| crystal | space group | theory | result |
|---|---|---|---|
| La$_4$ZnIn$_3$ | P4/mmm | ML-DFT (r2SCAN) | ω$_p$ 2.96 eV |
| Mn$_9$Co$_3$Si$_2$B$_4$ | Immm | ML-DFT (r2SCAN) | ω$_p$ 2.34 eV |
| Mn$_3$GaC | Pm$\bar{3}$m | ML-DFT (r2SCAN) | ω$_p$ 2.66 eV |
| Ta$_3$Sn$_3$Se$_{14}$ | Cmcm | ML-r2SCAN+rVV10 | ω$_p$ 1.62 eV |
| VOsIrZn | P31m | ML-DFT (r2SCAN) | ω$_p$ 2.25 eV |
| MgSiAg$_3$Te$_3$Pd$_{16}$ | P2$_1$/m | ML-DFT (r2SCAN) | ω$_p$ 3.06 eV |
| Sr2Zn5CoAs4RuRh3 | R3 | ML-DFT (r2SCAN) | ω$_p$ 2.58 eV |
| MnZrAl$_4$ | I422 | ML-DFT (r2SCAN) | ω$_p$ 2.78 eV |
| Sc$_2$NiRu$_3$ | P6$_3$/mmc | ML-DFT (r2SCAN) | ω$_p$ 3.71 eV |
| Fe2CoSb | Fm-3m | ML-DFT (r2SCAN) | ω$_p$ 5.87 eV |
| BaAuZn$_3$ | P4/ncc | ML-DFT (r2SCAN) | ω$_p$ 4.14 eV |
| SrMgAl4 | Cmc21 | ML-r2SCAN, from the Fermi surface | average Drude plasma frequency 4.23 eV |
| CuPd6Ga2 | C2/m | ML-DFT (r2SCAN) | ω$_p$ 5.28 eV |
| CsHf$_3$Te$_3$ | P6$_3$/m | ML-r2SCAN+rVV10 | ω$_p$ 1.80 eV |
| Zr$_4$H$_5$F | P4/mbm | ML-r2SCAN, from the Fermi surface | average Drude plasma frequency 3.23 eV |
| SrTa$_2$Al$_6$In$_5$Ge | C2 | ML-DFT (r2SCAN) | ω$_p$ 3.19 eV |